Estimates for ideal, clean interfaces

- CdP$_{2}$ (100)/AlGa$_{3}$N$_{4}$ (010) [wurtzite (11-20)] stack: estimated r2SCAN+rVV10 work of interfacial separation 1.05 J/m^2
- TiAlN$_{2}$ (001) [rock salt (100)]/Nb$_{5}$Te$_{4}$ (110) stack: estimated r2SCAN+rVV10 work of interfacial separation 1.04 J/m^2
- orthorhombic Ag2BaSnSe4(001)/HfO2(100) (Pca21) stack: estimated r2SCAN+rVV10 work of interfacial separation 0.66 J/m^2
- Pm-3m BaMoO3(110) on I4/mcm BaTe2(112): estimated r2SCAN+rVV10 (remark: this method failed a lab check: work of separation) work of interfacial separation 1.04 J/m^2
- NbPd$_{3}$ (001)/Ag$_{2}$ZnSnS$_{4}$ (001) stack: estimated r2SCAN+rVV10 (remark: this method failed a lab check: work of separation) work of interfacial separation 2.39 J/m^2
- Ir$_{3}$Si$_{4}$ (100)/MgSiAs$_{2}$ (100) stack: estimated r2SCAN+rVV10 (remark: this method failed a lab check: work of separation) work of interfacial separation 2.34 J/m^2
- tetragonal YB4(100) on cubic Rb2PtCl6(111): estimated r2SCAN+rVV10 (remark: this method failed a lab check: work of separation) work of interfacial separation 1.09 J/m^2
- P21/m V2O5(001) on Pmn21 Cu2ZnSiS4(010): estimated r2SCAN+rVV10 work of interfacial separation 0.56 J/m^2
- Ni$_{2}$In$_{3}$ (10$\bar{1}$0)/BeF$_{2}$ (10$\bar{1}$1) stack: estimated r2SCAN+rVV10 (remark: this method failed a lab check: work of separation) work of interfacial separation 0.53 J/m^2
- R-3m PdCoO2(01-12) on I4/mmm TiH2(101): estimated r2SCAN+rVV10 work of interfacial separation 2.66 J/m^2
- Cu (110)/AgTcO$_{4}$ (112) stack: estimated r2SCAN+rVV10 (remark: this method failed a lab check: work of separation) work of interfacial separation 1.48 J/m^2
- FeAl$_{3}$Si$_{2}$ (001)/Xe (100) stack: estimated r2SCAN+rVV10 (remark: this method failed a lab check: work of separation) work of interfacial separation 0.19 J/m^2
- V (110) deposited on ZnF$_{2}$ (110) (rutile structure): estimated r2SCAN+rVV10 (remark: this method failed a lab check: a work of adhesion's change between two substrates) work of separation (WoS) 1.64 J/m^2
- Sn (100) deposited on IrSi (011) (MnP structure): estimated r2SCAN+rVV10 (remark: this method has passed no lab check, and failed one on pairs that react) work of separation (WoS) 1.83 J/m^2
- trigonal Si$_{3}$N$_{4}$ (10$\bar{1}$0)/cubic ZnS (110) stack: estimated r2SCAN+rVV10 work of interfacial separation 1.65 J/m^2
- tetragonal BaTiO$_{3}$ (100)/RuTe$_{2}$ (100) stack: estimated r2SCAN+rVV10 work of interfacial separation 0.53 J/m^2